Compound	Space group	Theory	Remark	Result
As2In3O8	P63mc	ML-r2SCAN+U	-	elastic constant (C12) 81 GPa
La10Al3In2Ge9Rh12	#123	ML-DFT (r2SCAN)	-	Young's modulus 113 GPa
TaBe3Tc2Au6	#123	ML-DFT (r2SCAN)	-	interband ε2 (1.5 eV) 28.9
ordered Mg0.25Zn0.75Te	#121	ML-r2SCAN+rVV10 and r2SCAN	-	largest shear thickness coupling k2 0.0 %
Sr3Zn2Si2	Immm	ML-DFT (r2SCAN)	-	Poisson ratio 0.227
SmZr4Ge6Pt3Rh2	#147	ML-DFT (r2SCAN)	-	interband ε2 (5 eV) 10.6
CuMg2BS4	I-42m	ML-r2SCAN + SOC	-	r2SCAN gap with the coupling 2.43 eV
amorphous Hf0.53Al0.47O0.77N0.66	-	ML-r2SCAN+rVV10	a learned potential made the glass	mean coordination of the cations 5.10
Cu3Al2Ge3	#2	ML-DFT (r2SCAN)	-	Poisson ratio 0.342
TiH5C2PO3	#9	ML-r2SCAN+rVV10 and r2SCAN	-	largest longitudinal g 207 mV m/N
rhombohedral GeTe(11-20) on top of orthorhombic YFeO3(100)	-	ML-r2SCAN+rVV10	-	interface dipole 0.65 eV
film of Hf(0001) on SnO2-terminated BaSnO3(001)	-	ML-r2SCAN+rVV10	this method failed a lab check	contact angle 36 degrees